Estimates from a network trained on simulations (not first-principles results)

Crystal, Space group, Case, Theory, Remark, Result
Nb3F7, Cmce, -, ML-r2SCAN+rVV10, -, estimated band gap 1.1 eV
MoPd12Al3, P2/m, -, ML-DFT-r2SCAN, -, electron-phonon resistivity at 300 K 33 μΩ-cm
SrPrGaO4, Pna21, -, ML-rev-vdW-DF2, -, E_f -2.9 eV atom⁻¹
Sc3CrO6, R-3, Cr self-interstitial (Cr_i), "an ML model of the study of a defect (r2SCAN, against HSE06's band edges)", further charges may be stable, "defect formation energy E_f (EF at midgap, most favorable chemical potentials) 2.9 eV"
La/ZnO (000-1), -, -, ML-r2SCAN with HSE06 band edges, this method failed a lab check, n-type barrier height -0.2 eV
monolayer WSSe (S side down) on ZrSiTe, -, -, ML-r2SCAN+rVV10 with HSE06 band edges, this method failed a lab check, n-type barrier height 0.9 eV
CrAl15C12, R3m, (11-23) facet, ML-DFT-r2SCAN, -, surface energy per unit area 1.7 J/m^2
YAtI2, C2/m, -, ML-r2SCAN+rVV10, -, E_f -1.5 eV atom⁻¹